Estimated by a model fitted to DFT

- Fm-3m Fe3Al(100) on P4/mmm CuAu(110): ML-predicted r2SCAN+rVV10 work of separation W_sep 3.25 J/m^2
- cubic HfRu (110)/B1 NaI (110) interface: ML-predicted r2SCAN+rVV10 (remark: this method failed a lab check: work of separation) work of separation W_sep 0.83 J/m^2
- rutile IrO₂ (100)/tetragonal TaMoN (001) interface: ML-predicted r2SCAN+rVV10 work of separation W_sep 3.03 J/m^2
- cubic BaNbO₃ (110)/orthorhombic YGe (001) interface: ML-predicted r2SCAN+rVV10 work of separation W_sep 1.55 J/m^2
- CsCl-type NdZn (111)/rhombohedral Pt₃Te₄ (0001) interface: ML-predicted r2SCAN+rVV10 work of separation W_sep 2.06 J/m^2
- Ba (110) on top of bixbyite-structured In₂O₃ (110): ML-predicted r2SCAN+rVV10 (remark: this method failed a lab check: a work of adhesion's change between two substrates) work of separation W_sep 2.45 J/m^2
- cubic Co₂MnGa (111)/fcc Au (100) interface: ML-predicted r2SCAN+rVV10 work of separation W_sep 3.3 J/m^2
- trigonal TiSe₂ (0001)/tetragonal MgSiAs₂ (001) interface: ML-predicted r2SCAN+rVV10 (remark: this method failed a lab check: work of separation) work of separation W_sep 0.46 J/m^2
- Pnma Cr3C(010) on P63/mmc LiO(0001): ML-predicted r2SCAN+rVV10 (remark: this method failed a lab check: work of separation) work of separation W_sep 4.45 J/m^2
- 4H SiC(11-20) on Cmcm Ta3N5(110): ML-predicted r2SCAN+rVV10 work of separation W_sep 2.12 J/m^2
- P63/mmc YCuO2(10-10) on I41/a BaWO4(101): ML-predicted r2SCAN+rVV10 work of separation W_sep 0.6 J/m^2
- fcc Au (110)/mullite-type Bi₂Al₄O₉ (100) interface: ML-predicted r2SCAN+rVV10 (remark: this method failed a lab check: work of separation) work of separation W_sep 0.73 J/m^2